Approximate values: calculated results with some random noise added.

We report the approximate r2SCAN meta-GGA migration barrier for 3D percolation for Ag interstitial migration in zinc-blende ZnTe (singly positive) as about 0.44 eV.
The approximate r2SCAN meta-GGA data give the migration barrier for 3D percolation for K interstitial migration in zinc-blende BAs (singly positive) as 1.7 eV.
The approximate r2SCAN meta-GGA value of the migration barrier for 3D percolation for Be interstitial migration in zinc-blende BAs (doubly positive) is 1.13 eV.
Here the migration barrier along [0 1 0] for Sb interstitial migration in rutile GeO₂ (net charge +5) is given by approximate r2SCAN meta-GGA as about 2.59 eV.
